Machine-learning estimates, not calculations

{"compound": "rhombohedral CaGa₂As₂(10-14) deposited on cubic RbF(100)", "method": "ML-estimated r²SCAN+rVV10", "ideal work of separation [J m-2]": 0.53}